# Output of a DFT surrogate for possibly hypothetical materials

Compound & Space group & System & Functional & Ionisation energy [eV] \\
\hline
cubic MoZnSr$_2$O$_6$ & No. 225 & (110) surface, from the bulk band edges & ML-r²SCAN & 6.42 \\
tetragonal BeHgSe$_2$ & No. 122 & (101) surface, from the bulk band edges & ML-HSE & 6.32 \\
orthorhombic SrSF & No. 64 & (100) surface, from the bulk band edges & ML-r²SCAN+rVV10 & 5.22 \\
triclinic Mo$_3$RbCsO$_{10}$ & No. 2 & (010) surface, from the bulk band edges & ML-HSE & 7.16 \\
triclinic RuO$_5$S & No. 2 & (001) surface, from the bulk band edges & ML-HSE & 8.01 \\
rhombohedral PtSr$_4$O$_6$ & No. 167 & (11$\bar{2}$0) surface, from the bulk band edges & ML-HSE & 4.12 \\
orthorhombic ZrWCuO$_4$ & No. 74 & (110) surface, from the bulk band edges & ML-r²SCAN & 4.03 \\
tetragonal CuCaF$_4$ & No. 88 & (001) surface, from the bulk band edges & ML-r²SCAN & 7.72 \\
Mg2GeP2Se & I-4m2 & (001) surface, from the bulk band edges & ML-HSE & 5.76 \\
orthorhombic NiCaO$_2$ & No. 33 & (100) surface, from the bulk band edges & ML-HSE & 4.65 \\
tetragonal In$_2$MgGeAs$_4$ & No. 121 & (001) surface, from the bulk band edges & ML-HSE & 5.04 \\
C20H24N8O6S6 & P-1 & (001) surface, from the bulk band edges & ML-r²SCAN+rVV10 & 5.53 \\